Surrogate-model predictions for known or invented materials.

When C2/m Ni3Sn4(100) on Pmn21 Cu2MgSiSe4(110) is calculated with ML-r2SCAN+rVV10 with HSE06 band edges (remark: this method failed a lab check), the Ec − EF at the interface is 1.11 eV.
We ran ML-r2SCAN+rVV10 on a Cu3NbSe4(100) [P-43m]/NaScO2(0001) [R-3m] stack (remark: this method failed a lab check) and found that its work of separation W_sep is 1.02 J/m^2.
We ran ML-r2SCAN+rVV10 on a MnTiO3(10-14) [R-3]/Ag2SO4(011) [Fddd] stack (remark: this method failed a lab check) and found that its work of separation W_sep is 1.06 J/m^2.
We ran ML-r2SCAN+rVV10 with HSE06 band edges on I4/mcm Hf2Si(001) on Fm-3m Li2S(110) (remark: this method failed a lab check) and found that its Ec − EF at the interface is 0.74 eV.
We ran an ML model of the study of a defect (r2SCAN, against HSE06's band edges) on a H interstitial defect (H_i) in cubic lithium aluminum oxide (LiAl5O8) (P4_332, No. 212) (remark: further charges may be stable) and found that its defect formation energy for a midgap Fermi level, minimized over the allowed atomic chemical potentials is 1.70 eV.
When Ge-site Al (Al_Ge) in triclinic Na4GeO4 (P-1, No. 2) is calculated with ML-DFT-HSE06 (remark: further charges may be stable), the (0/+) defect level above the top of the valence band is 0.62 eV.
We ran ML-DFT-r2SCAN on PdSb on β-Ga2O3(100) and found that its interface energy is 1.35 J/m^2.
We ran ML-DFT-HSE06 on monoclinic gallium aluminum telluride (Ga2AlTe3) (C2/m, No. 12) and found that its estimated energy band gap is 1.87 eV.
When amorphous Hf49Ba30Si21 oxynitride with 27% N is calculated with ML-DFT-r2SCAN (remark: a learned potential made the glass), the static dielectric constant is 15.0.
When monoclinic thallium silver fluoride (TlAgF4) (P2_1/m, No. 11) is calculated with ML-r2SCAN+U, the estimated energy band gap is 0.35 eV.
When P-3m1 Ta2C(0001) on Pn-3m Cu2O(111) is calculated with ML-r2SCAN+rVV10 with HSE06 band edges (remark: this method failed a lab check), the Ec − EF at the interface is 0.76 eV.
We ran ML-DFT-r2SCAN on amorphous SiO2/HfO2 with an oxide layer of 75% Dy and 25% Ce (remark: a learned potential made the glass; this method failed a lab check; the HfO2 is largely crystalline) and found that its threshold voltage shift is -0.437 V.